A fitted model's guesses for possibly hypothetical materials.

compound & functional & remark & result \\
\hline
InPS$_{4}$(100) deposited on CaSc$_{2}$O$_{4}$(001) & ML-r2SCAN+rVV10 with HSE06 band edges & - & conduction band step from CaSc$_{2}$O$_{4}$ to InPS$_{4}$ -1.34 eV \\
RbTmO$_{2}$(10-14) deposited on hexagonal MoTe$_{2}$(0001) & ML-r2SCAN+rVV10 with HSE06 band edges & 4f levels left out & conduction band step from MoTe$_{2}$ to RbTmO$_{2}$ 3.70 eV \\
Fd-3m CoAl2O4(100) on F-43m GaAs(110) & ML-r2SCAN+rVV10 with HSE06 band edges & - & conduction band step from GaAs to CoAl$_{2}$O$_{4}$ 1.76 eV \\
In$_{2}$Se$_{3}$(10-10) deposited on Zn$_{2}$SiO$_{4}$(12-3-1), fit 2 & ML-r2SCAN+rVV10 with HSE06 band edges & - & conduction band step from Zn$_{2}$SiO$_{4}$ to In$_{2}$Se$_{3}$ -1.12 eV \\
CuCrO$_{2}$(1-102) deposited on MgH$_{2}$(100) & ML-r2SCAN+rVV10 with HSE06 band edges & - & conduction band step from MgH$_{2}$ to CuCrO$_{2}$ -0.11 eV \\
AlF$_{3}$(01-12) deposited on PrSF(001) & ML-r2SCAN+rVV10 with HSE06 band edges & 4f levels left out & conduction band step from PrSF to AlF$_{3}$ 3.74 eV \\
TiO$_{2}$(101) (I4$_{1}$/amd) deposited on BaSe(100), fit 2 & ML-r2SCAN+rVV10 with HSE06 band edges & - & conduction band step from BaSe to TiO$_{2}$ -1.86 eV \\
KMgF$_{3}$(110) deposited on K$_{2}$PdCl$_{4}$(001) & ML-r2SCAN+rVV10 with HSE06 band edges & - & conduction band step from K$_{2}$PdCl$_{4}$ to KMgF$_{3}$ 2.62 eV \\
NaF(100) deposited on NaInSe$_{2}$(10-11) & ML-r2SCAN+rVV10 with HSE06 band edges & - & conduction band step from NaInSe$_{2}$ to NaF 3.63 eV \\
Fm-3m CaS(100) on Pca21 ZrO2(100) & ML-r2SCAN+rVV10 with HSE06 band edges & - & conduction band step from ZrO$_{2}$ to CaS 0.05 eV \\
Sr$_{3}$GaN$_{3}$(0001) deposited on Sr$_{2}$NI(0001) & ML-r2SCAN+rVV10 with HSE06 band edges & - & conduction band step from Sr$_{2}$NI to Sr$_{3}$GaN$_{3}$ 0.02 eV \\
MgTe$_{2}$(110) deposited on CaO(100) & ML-r2SCAN+rVV10 with HSE06 band edges & - & conduction band step from CaO to MgTe$_{2}$ -2.14 eV \\
LiNbO$_{3}$(11-20) deposited on KDyS$_{2}$(10-11), fit 3 & ML-r2SCAN+rVV10 with HSE06 band edges & 4f levels left out & conduction band step from KDyS$_{2}$ to LiNbO$_{3}$ -0.72 eV \\
C2/c SrSiO3(10-1) on R-3m LaCuO2(01-12) & ML-r2SCAN+rVV10 with HSE06 band edges & - & conduction band step from LaCuO$_{2}$ to SrSiO$_{3}$ 0.21 eV \\
RbIO$_{3}$(11-20) deposited on PbI$_{2}$(0001) [4H polytype] & ML-r2SCAN+rVV10 with HSE06 band edges & - & conduction band step from PbI$_{2}$ to RbIO$_{3}$ 1.36 eV \\
cubic CdS(110) deposited on BiPO$_{4}$(10-10) & ML-r2SCAN+rVV10 with HSE06 band edges & - & conduction band step from BiPO$_{4}$ to CdS -1.16 eV \\
CdZnTe$_{2}$(100) [zincblende (110)] deposited on RbLaO$_{2}$(10-14), fit 2 & ML-r2SCAN+rVV10 with HSE06 band edges & - & conduction band step from RbLaO$_{2}$ to CdZnTe$_{2}$ -2.37 eV \\
LaBr$_{3}$(10-10) deposited on ZnO(0001)A & ML-r2SCAN+rVV10 with HSE06 band edges & - & conduction band step from ZnO to LaBr$_{3}$ 2.26 eV \\
Fm-3m K2Te(111) on R-3c Ga2O3(0001), fit 3 & ML-r2SCAN+rVV10 with HSE06 band edges & - & conduction band step from Ga$_{2}$O$_{3}$ to K$_{2}$Te -0.01 eV \\
BaZnOS(010) deposited on TeO$_{3}$(11-20) & ML-r2SCAN+rVV10 with HSE06 band edges & - & conduction band step from TeO$_{3}$ to BaZnOS 2.59 eV \\
GaO$_{2}$H(100) deposited on NaErS$_{2}$(0001) & ML-r2SCAN+rVV10 with HSE06 band edges & 4f levels left out & conduction band step from NaErS$_{2}$ to GaO$_{2}$H -2.27 eV \\
GaPO$_{4}$(10-10) deposited on Ba$_{3}$SiO$_{5}$(112) & ML-r2SCAN+rVV10 with HSE06 band edges & - & conduction band step from Ba$_{3}$SiO$_{5}$ to GaPO$_{4}$ -2.35 eV \\
CaPtO$_{3}$(110) deposited on CaSO$_{4}$(100) & ML-r2SCAN+rVV10 with HSE06 band edges & - & conduction band step from CaSO$_{4}$ to CaPtO$_{3}$ -2.88 eV \\
MgBr$_{2}$(0001) deposited on SrZn$_{2}$P$_{2}$(0001) & ML-r2SCAN+rVV10 with HSE06 band edges & - & conduction band step from SrZn$_{2}$P$_{2}$ to MgBr$_{2}$ 0.57 eV \\
P21/c HfO2(11-1) on Fm-3m CrN(100) & ML-r2SCAN+rVV10 with HSE06 band edges & - & conduction band step from CrN to HfO$_{2}$ 1.47 eV \\
SnO(001) deposited on Cu$_{3}$VS$_{4}$(100) & ML-r2SCAN+rVV10 with HSE06 band edges & - & conduction band step from Cu$_{3}$VS$_{4}$ to SnO -1.11 eV \\
Al$_{6}$Ge$_{5}$(10-11) deposited on ZnSnF$_{6}$(01-12) & ML-r2SCAN+rVV10 with HSE06 band edges & - & conduction band step from ZnSnF$_{6}$ to Al$_{6}$Ge$_{5}$ 0.10 eV \\
Na$_{3}$P(0001) deposited on GaAsO$_{4}$(01-12) & ML-r2SCAN+rVV10 with HSE06 band edges & - & conduction band step from GaAsO$_{4}$ to Na$_{3}$P -0.20 eV \\
iridium triphosphide (110) (Im$\bar{3}$)/lanthanum chromite (100) (Pnma) heterojunction & ML-r2SCAN+rVV10 with HSE06 band edges & - & conduction band step from LaCrO$_{3}$ to IrP$_{3}$ -0.79 eV \\
Lu$_{2}$O$_{3}$(110) deposited on CuGaS$_{2}$(101) & ML-r2SCAN+rVV10 with HSE06 band edges & - & conduction band step from CuGaS$_{2}$ to Lu$_{2}$O$_{3}$ 1.48 eV \\
P63cm GdInO3(10-10) on Pnma YF3(010) & ML-r2SCAN+rVV10 with HSE06 band edges & 4f levels left out & conduction band step from YF$_{3}$ to GdInO$_{3}$ -3.41 eV \\
P-4m2 Si3Ge(112) [diamond structure (110)] on Fddd Sc2Se3(001) & ML-r2SCAN+rVV10 with HSE06 band edges & - & conduction band step from Sc$_{2}$Se$_{3}$ to Si$_{3}$Ge 0.22 eV \\